Estimates from a network trained on simulations (not simulated directly):

Within ML-r²SCAN+rVV10, a dilute Cu impurity in rhombohedral Pb (space group #166) is found to have a solution energy E_sol (elemental solute reference) of 1.2 eV.

A dilute Ru impurity in cubic W (space group #223) was studied in ML-r2SCAN, where its solution energy E_sol (elemental solute reference) equals 0.1 eV.

Within ML-r2SCAN, a dilute Ga impurity in hexagonal Zr (space group #194) is found to have a solution energy E_sol (elemental solute reference) of -0.9 eV.

A dilute Al impurity in face-centered cubic Pt was studied in ML-r2SCAN, where its solution energy E_sol (elemental solute reference) equals -3.0 eV.

A dilute Ru impurity in ω-Hf was studied in ML-r2SCAN, where its solution energy E_sol (elemental solute reference) equals 0.4 eV.

Within ML-r2SCAN, a dilute Cr solute in In (space group I4/mmm) is found to have a solution energy E_sol (elemental solute reference) of 0.8 eV.

A dilute Mg solute in Al (space group Fm-3m) was studied in ML-r2SCAN, where its solution energy E_sol (elemental solute reference) equals 0.3 eV.